## KAg3Sn2Pb2O8 in P-6m2, #187
ML-r²SCAN results
hole mass: 1.42 m_e

## Sr2RuOF6 in Cc, #9
ML-r²SCAN results
hole mass: 11.4 m_e

## WSeS (tungsten sulfoselenide) in P31c, #159
ML-HSE06 with spin-orbit coupling where it matters, averaged at 300 K results
mean hole mass in HSE06: 0.71 mₑ

## TlAsS2 in P21/c, #14
ML-r2SCAN+rVV10 results
hole mass: 1.12 m_e

## Ag2InGaTe2S2 in C2, #5
ML-r2SCAN+rVV10 results
hole mass: 0.67 m_e

## Sr2Mn3Co2BiO13 in Cmmm
ML-r2SCAN+U results
hole mass: 1.96 m_e

## Rb3Bi2P3S12 in C2/c, #15
ML-r2SCAN+rVV10 results
hole mass: 4.4 m_e

## C10H12N4OS in P-1, #2
ML-r²SCAN results
hole mass: 8.6 m_e

## C7H11O15S2Sm3 in P-421m, #113
ML-r2SCAN+rVV10 results
hole mass: 10.6 m_e

## DyMn2NiPtW2O12 in P2, #3
ML-r2SCAN+U results
hole mass: 8.2 m_e

## CdGa2Se4 (cadmium gallium selenide) in I-4, #82
ML-r2SCAN+rVV10 results
hole mass: 0.86 m_e

## Be3Ga6Se4S8 in I4cm, #108
ML-r2SCAN+rVV10 results
hole mass: 1.84 m_e

## C13H21ClO4 in P-1, #2
ML-r2SCAN+rVV10 results
hole mass: 14.4 m_e

## Rb4PtTe in P4/mmm, #123
ML-r²SCAN results
hole mass: 9.2 m_e

## Rb2TlFe2Br9 in P63/mmc
ML-r2SCAN+U+rVV10 results
hole mass: 2.79 m_e

## As4FeS7 in C2/m, #12
ML-HSE06 results
hole mass: 2.59 m_e

## BaMo2O4(PO4)2 in P21/c
ML-r²SCAN results
hole mass: 10.2 m_e

## Cs2NpBr2Cl4 in I4/mmm
ML-r2SCAN+rVV10 results
hole mass: 10.7 m_e

## PbSO3F4 in P213, #198
ML-r²SCAN results
hole mass: 16.4 m_e

## ScIn3N4 in Cmcm, #63, carriers: holes
ML-HSE06 with spin-orbit coupling where it matters, averaged at 300 K, over all directions results
mean hole mass in HSE06: 1.25 mₑ

## Li2CdW2Se8 in P-1, #2
ML-r²SCAN results
hole mass: 1.24 m_e

## AcScIn2TeO9 in P1, #1
ML-r²SCAN results
hole mass: 6.1 m_e

## SrBeCu2Sn3S13 in P-1, #2
ML-HSE06 with spin-orbit coupling where it matters, averaged at 300 K, over all directions results
mean hole mass in HSE06: 1.70 mₑ

## Dy2PdGeO6 in P21/m
ML-r²SCAN results
hole mass: 2.79 m_e

## C7H8AgN5O3 in P-1, #2
ML-r2SCAN+rVV10 results
hole mass: 7.7 m_e

## Ca9Mg3Mn4S16 in Pm, #6
ML-r2SCAN+U results
hole mass: 4.2 m_e

## CsNaPoO3 in C2/c, #15
ML-r²SCAN results
hole mass: 4.5 m_e

## SrLaTaVO6 in Pc, #7
ML-r2SCAN+U results
hole mass: 7.6 m_e

## Se14H9IN4O in C2/m, #12
ML-r2SCAN+rVV10 results
hole mass: 2.54 m_e

## Eu2Al3GaH4Cl12 in R3, #146
ML-r²SCAN results
hole mass: 48 m_e

## Y2VBiO7 in P63cm, #185
ML-r²SCAN results
hole mass: 2.25 m_e

## CaCd3(CO3)4 in R32, #155
ML-r2SCAN+U results
hole mass: 3.19 m_e